# Output of a DFT surrogate for known or invented materials (not simulated directly)

## DyBi2O4Br (P4/mmm, tetragonal)
ML-r²SCAN results
α_V/3 at 300 K: 11.3 ×10⁻⁶ K⁻¹

## CsDyCdTe3 (Cmcm, orthorhombic)
ML-r²SCAN+rVV10, quasi-harmonic to first order results
direction-averaged linear expansion coefficient α_L(300 K) computed with the r2SCAN functional: 20.2 ×10⁻⁶ K⁻¹

## V2GaC (P63/mmc, hexagonal)
ML-r²SCAN, quasi-harmonic to first order results
direction-averaged linear expansion coefficient α_L(300 K) computed with the r2SCAN functional: 7.5 ×10⁻⁶ K⁻¹

## Co2Ni2Pt5 (Ama2, orthorhombic)
ML-r²SCAN, quasi-harmonic to first order results
direction-averaged linear expansion coefficient α_L(300 K) computed with the r2SCAN functional: 10.7 ×10⁻⁶ K⁻¹

## MgTiPt2 (Fm-3m, cubic)
ML-r²SCAN, quasi-harmonic to first order results
direction-averaged linear expansion coefficient α_L(300 K) computed with the r2SCAN functional: 12.4 ×10⁻⁶ K⁻¹

## In4Se3 (Pnnm, orthorhombic)
ML-r²SCAN, quasi-harmonic to first order results
direction-averaged linear expansion coefficient α_L(300 K) computed with the r2SCAN functional: 14.9 ×10⁻⁶ K⁻¹

## BaSnS3 (Pm-3m, cubic)
ML-r²SCAN, quasi-harmonic to first order results
direction-averaged linear expansion coefficient α_L(300 K) computed with the r2SCAN functional: 15.1 ×10⁻⁶ K⁻¹

## SrEuF4 (P21/m, monoclinic)
ML-r²SCAN, quasi-harmonic to first order results
direction-averaged linear expansion coefficient α_L(300 K) computed with the r2SCAN functional: 21.2 ×10⁻⁶ K⁻¹